Neural-network predictions for materials that may not exist:

## tetragonal HgCd₄Te₅ (I4̄, #82)
ML-r2SCAN+rVV10 results
mean lattice thermal conductivity with one isotope of each element at 300 K by the Boltzmann equation in r2SCAN: 1.4 W/(m K)

## BiScSe3 (P21/m)
ML-r2SCAN+D4 results
mean lattice thermal conductivity with one isotope of each element at 300 K by the Boltzmann equation in r2SCAN: 2.0 W/(m K)